Values estimated by a neural network for known or invented materials.

Q: What does ML-r2SCAN give for an amorphous SiO2/HfO2 stack with an oxide layer whose cations are 75% strontium and 25% phosphorus (remark: a learned potential made the glass; this method failed a lab check; the HfO2 is largely crystalline)?
A: The V_t shift is -0.944 V.

Q: What does ML-r2SCAN+rVV10 give for amorphous Si74N15O11 at 2.475 g/cm³ (remark: a learned potential made the glass)?
A: The formation energy per atom (E_form) is -0.50 eV per atom.

Q: What does ML-r2SCAN+rVV10 give for tetragonal CaIn2Bi in P4/mmm?
A: The ħω_p is 6.60 eV.

Task: estimate the ML-r2SCAN result for the (111) surface of Sc2Th2O7 in C2/m (from the bulk band edges).
Answer: VBM depth below vacuum 6.12 eV